README: all listed values are machine-learned estimates of what the stated method would give and should not be cited as calculations or measurements. Some random noise has been added.

For interstitial Hf and substitutional Sc on the In site in adjacent positions in the zinc-blende InP lattice, ML-estimated HSE06 gives the pair stabilization energy (energy saved by combining two neutral defects into a neutral complex) as 0.7 eV.
We report the ML-estimated HSE06 neutral binding energy (referenced to the two isolated neutral defects, positive if pairing is favoured) for the first-neighbour pair formed by Zr on the W sublattice and the Be_W substitutional defect in bulk 2H-WSe2 as 0.1 eV.
In the ML-estimated HSE06 description of the La_Ga substitutional defect and the Ga vacancy on neighbouring sites in GaAs (F-43m), the pairing energy (isolated neutral defects minus neutral pair, positive if bound) is 1.33 eV.
With the ML-estimated HSE06 functional, the binding energy for interstitial Cu immediately neighbouring the W-on-Cd substitution in CdTe (remark: all defects neutral) works out to 0.61 eV.
Within ML-estimated HSE06, the defect-pair binding energy for CaF2 containing the Zn_Ca substitutional defect and the Cl_i defect as nearest neighbours (remark: all defects neutral) comes to 2.3 eV.
For the neutral complex binding energy of the B_i defect with one Ni atom in an interstitial position as its nearest neighbour in CdTe (F-43m), ML-estimated HSE06 yields 2.2 eV.
The defect binding energy (pair and separate parts all uncharged, positive means bound) for a complex of interstitial Ni and Cr at an interstitial site at nearest-neighbour separation in bulk 2H-MoS2, according to ML-estimated HSE06, is 1.3 eV.
The ML-estimated HSE06 number for the pairwise binding energy of a complex of Be on the Y sublattice and interstitial Mo at nearest-neighbour separation in bixbyite Y2O3 (remark: all defects neutral) is 5.33 eV.
Using ML-estimated HSE06, we find that the binding energy (energy released when two neutral defects form a neutral pair) for the nearest-neighbour configuration of C at an interstitial site and the Cd-on-Zr substitution in HfZrO4 is 2.5 eV.
